Zr3Si2 on SiGe(001) was studied in ML-r2SCAN, where its interface energy equals 0.78 J/m².
a Nb6C5 contact on AlGaSb2(001) was studied in ML-r2SCAN, where its interface energy equals 1.34 J/m².
La5Si3 on AlGaN2(0001) was studied in ML-r2SCAN, where its interface energy equals 0.45 J/m².
Within ML-r2SCAN, a WNi4 contact on Si(111), with Ba segregated at the interface is found to have an interface energy of -0.43 J/m².
Within ML-r2SCAN, an YRh2 contact on Cd2SeTe(110) is found to have an interface energy of 0.07 J/m².
Within ML-r2SCAN, a ScIr2 contact on c-BN(110) is found to have an interface energy of 3.40 J/m².
a Ta3Sb contact on InP(001) was studied in ML-r2SCAN, where its interface energy equals 0.43 J/m².
Ni3Sn4 on ZnO(000-1) was studied in ML-r2SCAN, where its interface energy equals 1.14 J/m².